amorphous Ga70Y30 oxynitride with 9% N
functional: ML-r²SCAN
remark: a learned potential made the glass
predicted E_g including tail states: 3.1 eV

amorphous As₂₃Ge₁₅Se₃₇Si₄Te₂₁
functional: ML-HSE06
remark: a learned potential made the glass
predicted bandgap without tail states: 1.8 eV

amorphous As₄₇Se₂₀Te₃₃
functional: ML-r²SCAN+D3
remark: a learned potential made the glass
predicted bandgap without tail states: 1.2 eV

amorphous LaSiTiOxNy (La:Si:Ti = 48:47:5, O:N = 79:21)
functional: ML-r²SCAN
remark: a learned potential made the glass
predicted E_g including tail states: 3.0 eV

amorphous Ga₅₆Se₂₈Si₁₆
functional: ML-HSE06
remark: a learned potential made the glass
predicted bandgap without tail states: 2.0 eV

amorphous Al31Si30La28Y11 oxide
functional: ML-HSE06
remark: a learned potential made the glass
predicted E_g including tail states: 5.6 eV

amorphous Si88Ti6Y6 oxide
functional: ML-HSE06
remark: a learned potential made the glass
predicted E_g including tail states: 5.3 eV

amorphous As₁₉Ge₈S₅Sb₃₄Se₃₄
functional: ML-HSE06
remark: a learned potential made the glass
predicted bandgap without tail states: 1.6 eV

amorphous As71Sr29 oxynitride with 30% N
functional: ML-HSE06
remark: a learned potential made the glass
predicted E_g including tail states: 3.5 eV

amorphous Si51Y33Ti8Al8 oxide
functional: ML-HSE06
remark: a learned potential made the glass
predicted E_g including tail states: 4.8 eV

amorphous Ga₈S₃₅Sb₂₄Te₃₃
functional: ML-HSE06
remark: a learned potential made the glass
predicted bandgap without tail states: 1.5 eV

amorphous Si₀.₅₇Sc₀.₂₁La₀.₁₄Ti₀.₀₈O₁.₈₂₅
functional: ML-HSE06
remark: a learned potential made the glass
predicted E_g including tail states: 5.0 eV

amorphous Si₀.₅₄Al₀.₂₇Ta₀.₁₉O₁.₉₆
functional: ML-HSE06
remark: a learned potential made the glass
predicted E_g including tail states: 5.0 eV

amorphous SiScTiTaOxNy (Si:Sc:Ti:Ta = 65:23:8:4, O:N = 63:37)
functional: ML-r²SCAN
remark: a learned potential made the glass
predicted E_g including tail states: 2.3 eV

amorphous Al₁₆Ge₂₂Se₆₂
functional: ML-r²SCAN+D3
remark: a learned potential made the glass
predicted bandgap without tail states: 1.9 eV

amorphous Ge₂₂S₁₈Te₆₀
functional: ML-HSE06
remark: a learned potential made the glass
predicted bandgap without tail states: 1.5 eV